These calculated values have been blurred a little, so none is exact

{"formula": "α-quartz SiO2", "case": "interstitial Na next to O-site C", "xc": "approximate HSE06", "binding energy (positive if they attract) (between neutral defects) [eV]": 3.81}
{"formula": "alpha-Al2O3", "case": "Al-site La next to O-site F", "xc": "approximate HSE06", "binding energy (positive if they attract) (F_O(+1) + La_Al(0) → F_O–La_Al(+1)) [eV]": 0.49}